Machine-learning estimates for possibly hypothetical materials (not calculations):

| Compound | Symmetry | Case | Method | κph ∥ c [W/m·K] |
|---|---|---|---|---|
| La2InGaSe5 | Cmc21 | at 300 K | ML-r2SCAN+rVV10 | 0.7 |
| rhombohedral CaCu(CO3)2 | R-3, rhombohedral | temp. 300 K | ML-r²SCAN | 3.3 |